Ti (0001) bonded to CeO₂ (111) by ML-r2SCAN+rVV10 (remark: this method failed a lab check) -> work of separation 3.54 J/m²